Surrogate-model predictions for known or invented materials (not first-principles results).

We ran ML-r²SCAN+rVV10 on TaN-terminated ε-Fe2N-structured Ta2N(−12−11) covered by Ni(001) (remark: this method failed a lab check) and found that its ideal work of separation is 4.6 J/m2.